Estimated by a model fitted to DFT

R-3m Bi(01-12) on P63/mmc Zr(10-10) by estimated r2SCAN+rVV10 -> work of separation 2.54 J/m²
Pm-3m TmAu(111) on R-3m Bi2Te3(0001) by estimated r2SCAN+rVV10 (remark: this method failed a lab check: work of separation) -> work of separation 1.85 J/m²
hexagonal AgCoO₂(0001) with an α-Al(111) overlayer by estimated r2SCAN+rVV10 (remark: this method failed a lab check: work of separation) -> work of separation 2.29 J/m²
Cmcm NbB(111) on F-43m CdSe(110) by estimated r2SCAN+rVV10 (remark: this method failed a lab check: work of separation) -> work of separation 1.48 J/m²
NaCl-type KH(110) with a tetragonal Mn₃Ga(001) overlayer by estimated r2SCAN+rVV10 (remark: this method failed a lab check: work of separation) -> work of separation 0.85 J/m²
Cmcm ZrSi2(021) on R3m Sb2TeSe2(0001) by estimated r2SCAN+rVV10 (remark: this method failed a lab check: work of separation) -> work of separation 0.48 J/m²
trigonal SiO₂(011̄1) with a hexagonal Sm(0001) overlayer by estimated r2SCAN+rVV10 (remark: this method failed a lab check: work of separation) -> work of separation 2.1 J/m²
P6/mmm LaGa2(0001) on P312 SrGeTeO6(11-22) by estimated r2SCAN+rVV10 (remark: this method failed a lab check: work of separation) -> work of separation 3.96 J/m²
P4/mbm Hf3Si2(100) on Cmc21 Gd3GaO6(110) by estimated r2SCAN+rVV10 (remark: this method failed a lab check: work of separation) -> work of separation 2.24 J/m²
C2/m Pt3Si(110) on P42/mnm MgF2(101) by estimated r2SCAN+rVV10 (remark: this method failed a lab check: work of separation) -> work of separation 0.62 J/m²
Fm-3m Ag(111) on R-3c LaCuO3(11-20) by estimated r2SCAN+rVV10 -> work of separation 1.62 J/m²
tetragonal Ba₃In₂O₆(001) with a cubic ZrO₂(111) overlayer by estimated r2SCAN+rVV10 -> work of separation 0.9 J/m²
Pm-3m YPt3(110) on C2/c Cu6Sn5(100) by estimated r2SCAN+rVV10 -> work of separation 3.33 J/m²
C2/m Hf2Te(100) on Pm-3m FeRh(110) by estimated r2SCAN+rVV10 -> work of separation 2.53 J/m²
orthorhombic Ag₂BaSnS₄(001) with a cubic CoGa(110) overlayer by estimated r2SCAN+rVV10 (remark: this method failed a lab check: work of separation) -> work of separation 0.83 J/m²
Pb(001) coating on Ta-terminated Ta₂N(101̄1) by estimated r2SCAN+rVV10 (remark: this method has passed no lab check, and failed one on pairs that react) -> work of separation 2.7 J/m²
cubic NaBr(100) with an orthorhombic YSi(001) overlayer by estimated r2SCAN+rVV10 (remark: this method failed a lab check: work of separation) -> work of separation 0.45 J/m²
I4/mcm W2B(001) on Fd-3m NdPt2(110) by estimated r2SCAN+rVV10 -> work of separation 4.34 J/m²
CuPd(110) coating on VN(110) by estimated r2SCAN+rVV10 (remark: this method has passed no lab check, and failed one on pairs that react) -> work of separation 3.13 J/m²
Ti(0001) coating on polar orthorhombic hafnia-type HfO₂(100) by estimated r2SCAN+rVV10 (remark: this method failed a lab check: a work of adhesion's change between two substrates) -> work of separation 3.08 J/m²
cubic Laves phase MgCu₂(111) with a face-centered cubic Au(111) overlayer by estimated r2SCAN+rVV10 -> work of separation 2.96 J/m²
rhombohedral PdCoO₂(011̄2) with a cubic PrH₂(110) overlayer by estimated r2SCAN+rVV10 -> work of separation 2.3 J/m²
P4/nmm CuMnAs(001) on F-43m InP(100) by estimated r2SCAN+rVV10 (remark: this method failed a lab check: work of separation) -> work of separation 2.26 J/m²
tetragonal YSi₂(001) with a tetragonal Pd₄S(110) overlayer by estimated r2SCAN+rVV10 -> work of separation 4.18 J/m²